Surrogate-model predictions

ML-predicted DFT-HSE06 run on ordered In₀.₅Ga₀.₅As in P-4m2, tetragonal, Pd diffusing interstitially, ordered zinc-blende, singly positive finished: migration barrier = 0.29 eV
ML-DFT-HSE06 run on silicon carbide in F-43m, cubic, As–vacancy pair moving on the C sublattice, 3C, singly positive finished: migration barrier = 5.6 eV
estimated DFT-HSE06 run on diamond (carbon), B–Bi defect pair (B_C–Bi_C) (remark: shallow levels aren't counted) finished: acceptor ionization energy (0/-1) = 4.75 eV
ML-predicted DFT-HSE06 run on monoclinic ZrO2 in P21/c, Sc on Zr's site next to Sn on Zr's site (remark: shallow levels aren't counted) finished: acceptor ionization energy (0/-1) = 0.67 eV